Estimates, from a fitted model

Columns: ML-estimated band gap [electron volts]; ML-estimated θ_D [K]; ML-estimated formation enthalpy [eV/atom]
Fddd K2TiCuS4: 2.09, 243, -1.26
Ba4Eu2Nb4O17: 3.25, 387, -3.27
BrCl: 2.50, 128, -0.12
RbGa0.01Bi0.99SiS4: 2.10, 197, -0.86
B2Mo(HgO2)6: 2.86, 190, -1.29
I-4 Cu2Zn0.8Cd0.2SnS4: 1.47, 298, -0.58
MoOSe0.9S0.1: 1.47, 310, -1.34
P4/mmm LuS2IO4: 3.78, 217, -1.88
CrGaO3: 3.14, 633, -2.31
Bi2S1.8Se1.2: 0.56, 186, -0.31
Li2Cr0.15Te0.85O3: 2.92, 392, -1.88
La2BiAgTe5: 0.50, 183, -1.03
Rb0.96Cs0.04EuPO4: 2.96, 315, -3.00
InSb2Se4Cl: 1.37, 177, -0.47
AgAl0.5B0.5O2: 2.84, 386, -1.95
Zr0.3Ti0.7S3: 1.21, 322, -1.36